Machine-learning estimates, not calculations

compound; space group; system; theory; remark; (+1/0) level relative to the valence band maximum [eV]
monoclinic hafnium dioxide; P2_1/c, monoclinic; defect pair of Ag on the Hf site and Ta on the Hf site; ML-estimated DFT-HSE06; shallow levels aren't counted; 0.69